Rough figures, taken from calculations and perturbed at random.

For reference, the approximate DFT (r2SCAN) minimum computed energy of the pair at 4.56 Å relative to the pair at its shortest separation (total charge -2) for a lanthanum-for-zirconium substitution adjacent to a gallium-for-zirconium substitution in m-ZrO2 is about 0.45 eV.
The approximate hybrid DFT (HSE06) (+2/0) CTL above the VBM for a hydrogen interstitial defect adjacent to a tantalum-for-hafnium substitution in ordered Hf0.5Zr0.5O2 (Pc, monoclinic, an ordered alloy) is 3.6 eV.
The approximate r²SCAN+rVV10 with HSE06 band edges prediction for the conduction band lineup (K2Se measured from BiTaO4) of the cubic K2Se(110)/α-BiTaO4(010) heterointerface is about 0.06 eV.
Turning to diffusion of interstitial gold in HfSiO4 (I4_1/amd, tetragonal, zircon-type, -1 charge state), the approximate hybrid DFT (HSE06) migration barrier along [0 0 1] amounts to about 0.7 eV.
For reference, the approximate r²SCAN+rVV10 with HSE06 band edges valence band lineup (HfSe3 measured from BiOCl) for BiOCl/HfSe3 bilayer (remark: this method failed a lab check: barrier for holes) is 2.46 eV.
This section concerns a strontium-for-hafnium substitution adjacent to a strontium-for-hafnium substitution in polar orthorhombic HfO2 (Pca2_1, orthorhombic), whose (−1/−2) CTL above the VBM in approximate hybrid DFT (HSE06) is about 1.01 eV.
As for diffusion of interstitial zinc in GaP (F-43m, cubic, zinc-blende, neutral), the Em (3D) with approximate hybrid DFT (HSE06) comes out at 1.1 eV.
The approximate DFT (r2SCAN) (0/−1) CTL above the VBM for a hafnium-for-yttrium substitution adjacent to a germanium-for-yttrium substitution in cubic Y2O3 is 4.26 eV.
